Values estimated by a neural network for possibly hypothetical materials (not calculations).

At the ML-r2SCAN level, Ba1 La2 P4 Ru7 Y1 (C2/m) shows a rms Fermi velocity of 3.2 ×10⁵ m/s.
According to ML-r2SCAN+rVV10 with HSE06 band edges, hexagonal BN(0001) with an α-BiNbO<sub>4</sub>(010) overlayer has a conduction offset (film less substrate) of -0.4 eV.